Surrogate-model predictions

ML-r2SCAN+rVV10 run on HfO₂(101̄) [P2₁/c] on a SrCN₂(112̄0) [R3̄m] substrate finished: ideal work of separation = 1.51 J/m^2
ML-r2SCAN+rVV10 run on La(001) coating on RhSi(110) (remark: this method has passed no lab check, and failed one on pairs that react) finished: ideal work of separation = 2.95 J/m^2
ML-r2SCAN+rVV10 run on MoTe₂(0001) [P6₃/mmc] on a BiPO₄(101̄0) [P3₁21] substrate finished: ideal work of separation = 0.13 J/m^2
ML-r2SCAN+rVV10 run on Be(0001) coating on ZrC(110) (remark: this method has passed no lab check, and failed one on pairs that react) finished: ideal work of separation = 3.93 J/m^2
ML-r2SCAN+rVV10 run on TmIn₃(100) [Pm3̄m] on a Fe₂B(001) [I4/mcm] substrate finished: ideal work of separation = 3.07 J/m^2
ML-r2SCAN+rVV10 run on P6/mmm YCo5(10-10) on I41/amd YSi2(103) finished: ideal work of separation = 3.67 J/m^2
ML-r2SCAN+rVV10 run on AgGaSe₂(110) [I4̄2d] on a WSe₂(0001) [P6₃/mmc] substrate finished: ideal work of separation = 0.24 J/m^2
ML-r2SCAN+rVV10 run on I4/mmm Rb2HgO2(001) on Fm-3m SrS(100) finished: ideal work of separation = 0.68 J/m^2
ML-r2SCAN+rVV10 run on P63/mmc Tb(0001) on P21/m MoTe2(001) finished: ideal work of separation = 2.04 J/m^2
ML-r2SCAN+rVV10 run on Ba₂MgWO₆(110) [Fm3̄m] on a ZrOS(110) [P2₁3] substrate finished: ideal work of separation = 1.65 J/m^2
ML-r2SCAN+rVV10 run on P63/mmc NiAs(10-11) on Fm-3m Pt(100) finished: ideal work of separation = 3.45 J/m^2
ML-r2SCAN+rVV10 run on B₆O(0001) [R3̄m] on a SiS₂(100) [Ibam] substrate finished: ideal work of separation = 0.99 J/m^2
ML-r2SCAN+rVV10 run on NiS(022̄1) [R3m] on a Ta₂B(001) [I4/mcm] substrate finished: ideal work of separation = 4.19 J/m^2
ML-r2SCAN+rVV10 run on Si(100) [Fd3̄m] on a CaTiO₃(100) [Pnma] substrate finished: ideal work of separation = 1.46 J/m^2
ML-r2SCAN+rVV10 run on Ti₂GaN(0001) [P6₃/mmc] on a Dy(101̄0) [P6₃/mmc] substrate finished: ideal work of separation = 2.89 J/m^2
ML-r2SCAN+rVV10 run on Y₃Ge₅(001) [Fdd2] on a Ba₂ZrO₄(001) [I4/mmm] substrate (remark: this method failed a lab check: work of separation) finished: ideal work of separation = 0.68 J/m^2